crystal, space group, system, functional, surface formation energy [J/m2]
CaN2Br2, P-3m1, (0001) surface, ML-r2SCAN+D4, 0.03
Sc2FeAu5B2, No. 127, (210) slab, ML-r2SCAN meta-GGA, 1.33